These notes report only estimates from a machine-learned model of what the named methods would give, not calculations or measurements. Some random noise has been added.

Going by ML-r2SCAN, the best-site segregation energy (interface minus semiconductor interior) for the Se-on-Si substitution at the Ba/Si(001) interface (remark: an idealized interface) should be -2.0 eV.
For Sn on the Si sublattice at the Si(001) face beneath a layer of amorphous HfO2 (remark: an idealized interface; a learned potential made the glass), ML-r2SCAN gives the bulk-to-interface transfer energy (dopant energy at the best interface site minus that in the semiconductor) as 0.0 eV.
Next is Mo on Si(111) with an interstitial Pt atom at the interface (remark: an idealized interface), where ML-r2SCAN puts the dopant segregation energy (best interface site relative to the semiconductor interior, negative if the interface is preferred) at -2.6 eV.
Density functional theory with ML-r2SCAN puts the dopant segregation energy for Ta5Si3 (relaxed from COD 1528331) on Ge(001) with the H interstitial at the interface (remark: an idealized interface) at -1.5 eV.
We consider an interstitial Ag atom at the interface that Ge(111) forms with Ta (remark: an idealized interface), for which the ML-r2SCAN interfacial segregation energy (energy at the preferred interface site, taking the semiconductor interior as zero) is about -1.4 eV.
Using ML-r2SCAN, we find that the bulk-to-interface transfer energy (dopant energy at the best interface site minus that in the semiconductor) for the Cr3Si (A15)/Si(001) interface with substitutional In (remark: an idealized interface) is -1.5 eV.
Our ML-r2SCAN estimate of the dopant segregation energy (positive if the dopant prefers the semiconductor interior to every interface site) for one S atom in place of a host Si atom at the interface that Si(111) forms with TiC (remark: an idealized interface) is -2.9 eV.
Here the dopant segregation energy (positive if the dopant prefers the semiconductor interior to every interface site) for an extra Cu atom between lattice sites at the junction of amorphous SiO2 and SiGe3(001) (remark: an idealized interface; a learned potential made the glass) is given by ML-r2SCAN as -1.1 eV.
ML-r2SCAN | a substitutional Te atom at the Si(001) face beneath a layer of PdGe (remark: an idealized interface) | segregation energy (negative when the best interface site is more stable than a site inside the semiconductor) | -1.89 eV
